Surrogate-model predictions for real and hypothetical materials (not calculations)

ML-r2SCAN+rVV10 run on strontium stannate (010) [Pnma]/Ba5Nb4O15(0001) [P-3m1] stack (remark: this method failed a lab check) finished: interfacial work of separation = 1.52 J m-2
ML-r2SCAN+rVV10 run on indium monotelluride (111) [Fm-3m]/TbZn(110) [Pm-3m] stack (remark: this method failed a lab check) finished: interfacial work of separation = 1.93 J m-2
ML-r2SCAN+rVV10 run on CdZnTe2(112) [P-4m2] [zincblende (110)]/CaAg(010) [Cmcm] stack (remark: this method failed a lab check) finished: interfacial work of separation = 1.18 J m-2
ML-r2SCAN+rVV10 run on SrNb6O16(010) [Amm2]/lanthanum zirconate (110) [Fd-3m] stack (remark: this method failed a lab check) finished: interfacial work of separation = 1.38 J m-2
ML-r2SCAN+rVV10 run on niobium gallium carbide (0001) [P63/mmc]/dicobalt boride (211) [I4/mcm] stack (remark: this method failed a lab check) finished: interfacial work of separation = 5.50 J m-2
ML-r2SCAN+rVV10 run on titanium nitride (100) [Fm-3m]/cadmium tin phosphide (100) [I-42d] stack, coincidence cell 3 (remark: this method failed a lab check) finished: interfacial work of separation = 0.83 J m-2
ML-r2SCAN+rVV10 run on Im-3m Nb(110) on Pm-3m Pd3Sn(111) (remark: this method failed a lab check) finished: interfacial work of separation = 3.85 J m-2
ML-r2SCAN+rVV10 run on I41/amd ZrSiO4(110) on P63/mmc MoTe2(0001) (remark: this method failed a lab check) finished: interfacial work of separation = 0.28 J m-2
ML-r2SCAN+rVV10 run on lanthanum rhodate (001) [Pnma]/gallium nitride (10-10) [P63mc] stack (remark: this method failed a lab check) finished: interfacial work of separation = 2.13 J m-2
ML-r2SCAN+rVV10 run on NbIr(101) [P4/mmm]/cobalt disilicide (110) [Fm-3m] stack (remark: this method failed a lab check) finished: interfacial work of separation = 4.39 J m-2
ML-r2SCAN+rVV10 run on SrPd5(0001) [P6/mmm]/Y6WO12(11-20) [R-3] stack (remark: this method failed a lab check) finished: interfacial work of separation = 1.42 J m-2
ML-r2SCAN+rVV10 run on potassium phosphide (10-10) [P63/mmc]/bismuth dioxide (100) [C2/c] stack (remark: this method failed a lab check) finished: interfacial work of separation = 1.40 J m-2